Rough figures, taken from calculations and perturbed at random

At the approximate HSE06 level, a complex of an empty O lattice site and the O monovacancy at nearest-neighbour separation in polar orthorhombic HfO2 shows a +4/+2 level relative to the VBM of 3.92 eV.